Surrogate-model predictions

crystal & symmetry & system & theory & remark & result \\
\hline
zinc-blende GaAs & F-43m & interstitial N next to interstitial O & surrogate HSE & - & E$_{bind}$ (N$_{\mathrm{i}}^{-}$ + O$_{\mathrm{i}}^{0}$ ⇌ (N$_{\mathrm{i}}$-O$_{\mathrm{i}}$)$^{-}$, isolated defects minus complex) 0.64 eV \\
diamond cubic Si & Fd-3m & interstitial C next to interstitial Mn & ML-predicted HSE & shallow levels aren't counted & (+/0) level's depth below the conduction band minimum 0.3 eV \\
zircon-type ZrSiO$_{4}$ & - & iron–gallium complex (Fe$_{\mathrm{Zr}}$–Ga$_{\mathrm{Zr}}$) & ML-estimated HSE & - & E$_{bind}$ (Fe$_{\mathrm{Zr}}^{-}$ + Ga$_{\mathrm{Zr}}^{-}$ ⇌ (Fe$_{\mathrm{Zr}}$-Ga$_{\mathrm{Zr}}$)$^{2-}$, isolated defects minus complex) -0.23 eV \\
rock-salt MgO & - & arsenic–lithium complex (As$_{\mathrm{Mg}}$–Li$_{\mathrm{Mg}}$) & ML-estimated HSE & - & E$_{bind}$ (neutral pair from neutral constituents, isolated defects minus complex) 5.17 eV \\
CuAu-I ordered InGaAs$_{2}$ & - & hafnium–zinc complex (Hf$_{\mathrm{Ga}}$–Zn$_{\mathrm{Ga}}$), ordered alloy & surrogate HSE & - & E$_{bind}$ (Hf$_{\mathrm{Ga}}^{+}$ + Zn$_{\mathrm{Ga}}^{-}$ ⇌ (Hf$_{\mathrm{Ga}}$-Zn$_{\mathrm{Ga}}$)$^{0}$, isolated defects minus complex) 0.29 eV \\
monoclinic Ga$_{2}$O$_{3}$ & - & magnesium–molybdenum complex (Mg$_{\mathrm{Ga}}$–Mo$_{\mathrm{Ga}}$) & surrogate HSE & shallow levels aren't counted & (2+/+) level relative to the valence band maximum 1.73 eV \\
alpha-Al$_{2}$O$_{3}$ & - & magnesium–chlorine complex (Mg$_{\mathrm{Al}}$–Cl$_{\mathrm{i}}$) & estimated HSE & shallow levels aren't counted & (+/0) level relative to the valence band maximum 0.89 eV \\
3C-SiC & F-43m & Cu on C's site next to N on C's site & estimated HSE & shallow levels aren't counted & (0/−) level relative to the valence band maximum 1.31 eV \\